These calculated values have been blurred a little, so none is exact.

Density functional theory with approximate r2SCAN meta-GGA puts the impurity segregation energy (interface minus bulk In0.5Ga0.5As) for oxygen sitting on arsenic or phosphorus sites where the In0.5Ga0.5As layer meets the underlying InP(001) (0.72·10¹⁴ at./cm²) at -0.2 eV.
In this work, the impurity segregation energy (interface minus bulk GaN) for magnesium sitting on aluminum or gallium sites where the Al0.25Ga0.75N layer meets the underlying GaN(0001) (2.85·10¹⁴ at./cm²) at the approximate HSE06 hybrid DFT level is about 0.1 eV.
Applied to O in an interfacial interstitial site of the Si0.5Ge0.5/Si(001) heterostructure (1.69·10¹⁴ at./cm²) (remark: the alloy is an ordered stand-in), approximate HSE06 hybrid DFT gives the energy of segregation from the silicon interior to the interface as about -0.22 eV.
Note on the In0.25Ga0.75As/GaAs(001) heterojunction with an interfacial Bi_As defect (1.56·10¹⁴ at./cm²): impurity segregation energy (interface minus bulk GaAs) with approximate r2SCAN meta-GGA is -0.04 eV.
According to approximate r2SCAN meta-GGA, the energy of segregation from the silicon interior to the interface for substitutional Te on Ge or Si sites at the Ge/Si(110) interface (1.59·10¹⁴ at./cm²) equals -0.13 eV.
If you need the impurity segregation energy (interface minus bulk Si0.5Ge0.5) for Mg_Ge or Mg_Si at the Si0.5Ge0.5/Ge(001) heterointerface (0.78·10¹⁴ at./cm²) (remark: the alloy is an ordered stand-in), approximate r2SCAN meta-GGA gives -0.5 eV.
The approximate r2SCAN meta-GGA data give the impurity segregation energy (interface minus bulk Si0.75Ge0.25) for As_Ge or As_Si at the interface between Si and the Si0.75Ge0.25(001) substrate (0.83·10¹⁴ at./cm²) (remark: the alloy is an ordered stand-in) as about 0.00 eV.
In the approximate r2SCAN meta-GGA description of B substituting for Ge or Si at the Si0.5Ge0.5/Si(111) heterointerface (0.65·10¹⁴ at./cm²) (remark: the alloy is an ordered stand-in), the impurity segregation energy (interface minus bulk Si0.5Ge0.5) is 0.05 eV.
The value we adopt for the approximate r2SCAN meta-GGA impurity segregation energy (interface minus bulk AlN) of Sb in place of N at the interface of AlN on GaN(0001) (2.85×10¹⁴ per cm²) is -2.1 eV.
We consider germanium sitting on gallium or indium sites where the In0.5Ga0.5P layer meets the underlying GaAs(001) (0.78·10¹⁴ at./cm²), for which the approximate r2SCAN meta-GGA impurity segregation energy (interface minus bulk GaAs) is about -0.07 eV.
The impurity segregation energy (interface minus bulk In0.5Al0.5As) that approximate r2SCAN meta-GGA assigns to Cu as an interstitial at the interface of In0.5Al0.5As on InP(001) (1.43×10¹⁴ per cm²) is -0.06 eV.
The approximate r2SCAN meta-GGA impurity segregation energy (interface minus bulk In0.5Ga0.5As) for sulfur sitting on arsenic or phosphorus sites where the In0.5Ga0.5As layer meets the underlying InP(001) (1.43·10¹⁴ at./cm²) is -0.10 eV.
Question: For Cd in place of Al, Ga or In at the interface of In0.5Al0.5As on In0.5Ga0.5As(001) (1.44×10¹⁴ per cm²), what is the impurity segregation energy (interface minus bulk In0.5Ga0.5As) in approximate HSE06 hybrid DFT? Answer: about 0.11 eV.
In approximate r2SCAN meta-GGA, the impurity segregation energy (interface minus bulk Si0.75Ge0.25) associated with the H interstitial at the interface between the Si layer and the underlying Si0.75Ge0.25(001) (0.83·10¹⁴ at./cm²) (remark: the alloy is an ordered stand-in) is about -0.06 eV.
For lead replacing germanium or silicon at the interface between the Ge layer and the Si0.25Ge0.75(001) substrate (1.59·10¹⁴ at./cm²) (remark: the alloy is an ordered stand-in), the energy of segregation from the germanium interior to the interface at the approximate r2SCAN meta-GGA level of theory is -0.06 eV.
